1. Y2Hf4Ta5GeB4 (space group Pmma): ML-r2SCAN resistivity at 300 K 68 μΩ cm